MgZnO2 (R-3m); ML-r2SCAN, quasi-harmonic to first order; mean linear thermal expansion at 300 K by r2SCAN: 12.3 10⁻⁶/K
CaAg2SiSeS3 (P1); ML-r2SCAN; static dielectric constant: 13.9
Sr2ZrO4 (Pbca); ML-r2SCAN; electronic permittivity: 3.86
Mg2InAsTe2 (P63mc); ML-r2SCAN+rVV10; mean electron effective mass: 0.154 m_e
W5Mo7 (C2/m); ML-r2SCAN; plasma frequency: 7.32 eV
K3ScTi3Cr2S12 (C2/m); ML-r2SCAN, quasi-harmonic to first order; mean linear thermal expansion at 300 K by r2SCAN: 18.1 10⁻⁶/K
SrLiCaSiN3 (P63/m); ML-r2SCAN; electronic permittivity by r2SCAN: 4.68
V2PNO8 (Pm-3n), neutral V vacancy, V-rich; ML-r2SCAN+U; formation energy: 10.98 eV
junction between Zn0.4375Cd0.5625S and In0.625Ga0.375P grown on GaAs(001); ML-HSE06 + spin-orbit coupling (remark: this method failed a lab check); electron barrier from the first layer into the second: 0.25 eV
Si-O glass (12 at.% O, balance Si, density 2.385 g/cm³); ML-r2SCAN (remark: a learned potential made the glass); static dielectric constant: 15.7
Li14Sc2Sn7Hg7Se24S7 (Pmc21), neutral vacant Li site (Va_Li), Li-rich limit; ML-r2SCAN+rVV10; formation energy: 3.23 eV
Fm-3m cadmium fluoride (110)/Cmc21 bismuth metasilicate (100) interface, coincidence cell 2; ML-r2SCAN+rVV10 with HSE06 band edges; valence offset (film less substrate): -2.25 eV
nickel stannate (R3c); ML-HSE06, on the structure from r2SCAN; electronic permittivity: 4.28
Ba0.5Pb0.5SnO3/PbSnO3 on La0.5Y0.5ScO3(001); an ML model of a dielectric-dependent hybrid + spin-orbit coupling (remark: this method failed a lab check); electron barrier from the first layer into the second: 0.36 eV
Li3SbAs4 (I-42m), at 300 K; ML-r2SCAN; isotopically pure lattice thermal conductivity: 2.49 W/(m K)
In2SbTe2 (Pm), Al at the Sb position (Al_Sb); ML-DD-RSH-CAM (remark: further charges may be stable); transition level above valence band (0/-1): 0.68 eV